Surrogate-model predictions

hexagonal NbN(10-10)/body-centered tetragonal In(110)
functional: surrogate r2SCAN+rVV10
ideal work of separation: 1.36 J/m2

rhombohedral LiPb(10-11)/monoclinic ZnV2O6(201)
functional: surrogate r2SCAN+rVV10
remark: this method failed a lab check: work of separation
ideal work of separation: 1.99 J/m2

orthorhombic Nb3B4(001)/cubic LuNiSb(110)
functional: surrogate r2SCAN+rVV10
remark: this method failed a lab check: work of separation
ideal work of separation: 2.95 J/m2

Pt(111) on a KBr(110) substrate
functional: surrogate r2SCAN+rVV10
remark: this method failed a lab check: a work of adhesion's change between two substrates
ideal work of separation: 0.63 J/m2

C15 ZrW2(100)/cubic SrO(100)
functional: surrogate r2SCAN+rVV10
remark: this method failed a lab check: work of separation
ideal work of separation: 1.73 J/m2

F-43m CuBr(110) on F-43m InP(100)
functional: surrogate r2SCAN+rVV10
ideal work of separation: 1.06 J/m2

trigonal MgCl2(0001)/rhombohedral GaF3(0001)
functional: surrogate r2SCAN+rVV10
ideal work of separation: 0.15 J/m2

hexagonal NiSb(10-10)/cubic YIr2(100)
functional: surrogate r2SCAN+rVV10
ideal work of separation: 2.91 J/m2

rhombohedral RbSmSe2(10-14)/tetragonal InGaSb2(001) [zincblende (100)]
functional: surrogate r2SCAN+rVV10
ideal work of separation: 0.63 J/m2

hexagonal Hf(10-10)/D022 NbGa3(001)
functional: surrogate r2SCAN+rVV10
ideal work of separation: 3.85 J/m2

CrB-type NiB(010)/TaN(10-10) [P-6m2]
functional: surrogate r2SCAN+rVV10
ideal work of separation: 2.42 J/m2

Pmmn Cu3Sn(001) on R-3m NaN3(01-12)
functional: surrogate r2SCAN+rVV10
remark: this method failed a lab check: work of separation
ideal work of separation: 0.37 J/m2